- CoS (space group P4/nmm, tetragonal): ML-r²SCAN+rVV10 cohesive energy Ec including the spin-orbit interaction 4.36 eV per atom
- La5P (space group Cmmm): ML-DFT-r2SCAN stiffness matrix element C66 20.7 GPa
- Ni11Au6Ge (space group P-3, trigonal): ML-DFT-r2SCAN magnetic energy difference ΔE = E_other − EFM (lowest-energy other order) 0 meV per magnetic atom
- Fe3CoSi4 (space group R3, rhombohedral): ML-DFT-r2SCAN bulk modulus under hydrostatic loading 222 GPa
- Ti2Zn9Co6Ag3 (space group Pmmm, orthorhombic): ML-DFT-r2SCAN CIELAB lightness L* 80.6
- Na2Yb2B2TeO10 (space group P2_1/c, monoclinic), at 300 K: ML-DFT-r2SCAN Γ_4ph as a percentage of Γ_total for heat-carrying phonons 9.6
- Fe12Zn3In (space group P4/mmm): ML-DFT-r2SCAN Im ε_inter at ħω = 0.75 eV 52
- Y4CO3 (space group P2/c, monoclinic): ML-DFT-r2SCAN lowest unscreened intraband plasma energy over electric-field directions 4.76 eV